Machine-learning estimates, not calculations

Crystal & Case & Method & Remark & Trap level Et − Ev (0/2+) [eV] \\
\hline
θ-Al2O3 & sulfur replacing oxygen neighboring carbon replacing oxygen & ML-predicted HSE06 & shallow levels aren't counted & 2.53 \\